AuGe₃ in No. 166, (0001) slab
functional: ML-RPBE
CO adsorption energy (RPBE): -0.07 eV

a-SiO₂/a-HfO₂ interface with Po–Sc oxide interlayer (cation ratio 75:25)
functional: ML-r2SCAN
remark: a learned potential made the glass; this method failed a lab check; the HfO2 is largely crystalline
Vth change: -0.777 V

ordered Hf₀.₅Zr₀.₅Sn₂O₆ in No. 51, 300 K
functional: ML-r2SCAN
isotopically pure lattice thermal conductivity: 23.9 W m-1 K-1

Ni₃Sn₄/Cd₂SeTe (110) stack
functional: ML-r2SCAN
interface energy E_int: 0.78 J m-2

ZnLaCsTe₃ in No. 11
functional: ML-r2SCAN
remark: without LO-TO splitting
maximum zone-center phonon frequency (no LO-TO splitting): 184 1/cm

Ag₂AsPH₄Se₈ in No. 4, V_Se defect
functional: ML-DD-RSH-CAM
remark: further charges may be stable
acceptor ionization energy (0/1−): 1.93 eV

crystalline W₃YN₄ in contact with alumina
functional: ML-r2SCAN
remark: a learned potential made the glass; this method failed a lab check
effective work function: 4.08 eV

Al₂Sn₂Ba₃F₁₆ in No. 4
functional: ML-r²SCAN and HSE06
high-frequency dielectric constant: 2.48

RuKSi₂ in No. 11, (0 1 0) slab
functional: ML-r2SCAN
surface energy: 0.52 J m-2

Al₂Na₂Si₂GeO₁₀ in No. 143, 300 K
functional: ML-r2SCAN
isotopically pure lattice thermal conductivity: 3.15 W m-1 K-1

solid solution of sulfur in ruthenium at a temperature of 400 K
functional: ML-r2SCAN
GB segregation free energy: -1.71 eV

MnAg₂Se₃S in No. 194, (10-12) slab
functional: ML-RPBE
adsorption energy of atomic hydrogen at the GGA-RPBE level: -0.02 eV

ordered Hg₀.₁₂₅Cd₀.₈₇₅Te in No. 216, Te_Cd defect
functional: ML-HSE06
remark: further charges may be stable
(1+/0) level relative to the valence band maximum: 0.42 eV

La3Al3CrS10 in C2, Zn on Al's site, in the growth that favours it most
functional: ML-r²SCAN with HSE06 band edges
remark: further charges may be stable
defect formation energy with EF halfway between the VBM and CBM: 0.04 eV

SbBSeS₃ in No. 1
functional: ML-r2SCAN
shear modulus G: 15.1 GPa

SnZn₃VN₅ in No. 64
functional: ML-HSE06
estimated energy gap: 2.26 eV